Rough figures, taken from calculations and perturbed at random

Task: estimate the approximate HSE06 result for Y substituting for Hf directly beside the S-on-O substitution in monoclinic HfO2 (P21/c) (remark: the host may rearrange around S_O–Y_Hf(+5); S_O–Y_Hf(+5) may not be converged; a level of S_O–Y_Hf may be missing).
Answer: transition level above valence band (+5/+3) 1.41 eV